At the ML-r²SCAN+rVV10 level, the Ti₂CCl₂–1L-MoS₂ interface shows a unrelaxed work of separation of 0.3 J/m².

At the ML-DFT-r2SCAN level, K₄Na₃TlH₈F₁₆ [No. 2] shows an estimated band gap of 4.6 eV.